Estimates, from a fitted model

# ML-estimated bulk modulus [GPa]; ML-estimated formation enthalpy [eV/atom]; ML-estimated volume per atom [Å³]
Fe2.7Si0.3O4: 180 -1.8 10.3
GaGeTe3: 35 -0.27 30
Hg2H10C12S2O11: 16 -0.53 11.2
Al1.002B0.0007Bi0.0023HO2: 150 -2.6 7.3
Bi2Cd2Yb: 43 -0.39 29
Ca3Al8Se15: 38 -1.4 25
ZrNbMn: 150 -0.12 17.6
tetragonal Tl0.83Al0.516Fe1.204Se2 [I4/mmm, tetragonal]: 32 -0.54 24